README: all listed values are machine-learned estimates of what the stated method would give and should not be cited as calculations or measurements. Some random noise has been added.

For a system consisting of the nearest-neighbour configuration of substitutional Re and Y occupying one Si site in Si (Fd-3m), the ML-estimated HSE06 neutral-pair binding energy is about 2.33 eV.
The neutral complex binding energy obtained with ML-estimated HSE06 for Ge containing substitutional Bi and substitutional Al on the Ge site as nearest neighbours is 1.25 eV.
System: an interface holding B at 0.21 monolayer coverage between Cr(110) and Pd2Si(10-11) (Fe2P structure) (remark: not checked against measurements); functional: ML-estimated r2SCAN; interfacial work of separation (both surfaces relaxed, impurity retained by the one that binds it more strongly): 3.4 J/m2.
Next is S at a site normally held by Si located at the Si(110)/HfRu boundary (remark: an idealized interface), where ML-estimated r2SCAN puts the interfacial segregation energy (energy at the preferred interface site, taking the semiconductor interior as zero) at -2.0 eV.
